These calculated values have been blurred a little, so none is exact.

In the case of Mn replacing Al or Ga at the interface of AlAs grown on GaAs(001) (areal density 1.56 × 10¹⁴ cm⁻²), the ΔE for solute transfer (bulk GaAs → bulk AlAs) from approximate HSE06 is about 0.11 eV.
In the approximate r2SCAN+rVV10 with HSE06 band edges description of an YOBr/HfS2 heterobilayer (remark: this method failed a lab check: barrier for holes), the hole barrier from HfS2 into YOBr is 1.6 eV.
Within the approximate HSE06 approximation, the E_mig for 3D diffusion for diffusion of Ca-site Be via Ca vacancies in fluorite-type CaF2 (doubly negative) takes the value 1.6 eV.
The migration energy in the (0 0 1) plane for migration of the Zn interstitial in rhombohedral LiTaO3 (doubly positive), according to approximate HSE06, is 1.20 eV.
Based on approximate HSE06, the segregation energy relative to bulk germanium for Te substituting for Ge at the interface between GaAs and the Ge(001) substrate (areal density 1.55 × 10¹⁴ cm⁻²) is estimated at about -0.36 eV.
The approximate r2SCAN result for the (0 1 0) in-plane migration barrier (upper bound) of Ta migration by the interstitial mechanism in HfZrO4 (Pc, ordered ferroelectric, charge +2, unpaired electrons: 1) is 2.50 eV.
We consider a vacancy–Ga defect pair (V_Si–Ga_Si) in 4H-SiC (remark: Ga_Si–v_Si(-1) can rearrange into a lower defect; Ga_Si–v_Si can rearrange into a lower defect), for which the approximate HSE06 (-/2-) double acceptor level above the valence band is 1.84 eV.
Within approximate r2SCAN, the E_mig for 3D diffusion for diffusion of Ti-site Pt via Ti vacancies in rock-salt TiN comes to about 3.8 eV.
Question: For a PtSSe/HfS2 heterobilayer (remark: this method failed a lab check: barrier for holes), what is the hole barrier from HfS2 into PtSSe in approximate r2SCAN+rVV10 with HSE06 band edges? Answer: -0.89 eV.
In this work, the shift in band alignment of GaAs with respect to germanium for O as an interstitial at the interface of GaAs on Ge(001) (0.78×10¹⁴ per cm²) (remark: a nearly equal site gives another shift) at the approximate r2SCAN level is 0.04 eV.
Note on a HfS2/GeSe heterobilayer (remark: unreliable, as it has next to no gap; this method failed a lab check: barrier for holes): hole barrier from GeSe into HfS2 with approximate r2SCAN+rVV10 with HSE06 band edges is 1.4 eV.
Modelling interstitial H next to interstitial H in cubic Y2O3 (Ia-3) with approximate HSE06, one finds that the binding energy Eb for neutral pair from neutral constituents (> 0 is attractive) is 3.94 eV.
[approximate HSE06] The metastable donor ionization energy (+/0) for Ti on In's site next to interstitial O in bixbyite In2O3 (Ia-3) is 0.0 eV.
Modelling Se_Ge or Se_Si at the Si0.5Ge0.5/Si(111) interface (areal density 0.65 × 10¹⁴ cm⁻²) (remark: the alloy is an ordered stand-in) with approximate r2SCAN, one finds that the segregation energy relative to bulk silicon is about 0.05 eV.
